Properties predicted by machine learning for real and hypothetical materials (not first-principles results).

Crystal & Space group & Functional & Remark & Estimated band gap [eV] \\
\hline
NdLaSiO$_5$ & C2/m & ML-r²SCAN & 4f levels left out & 5.0 \\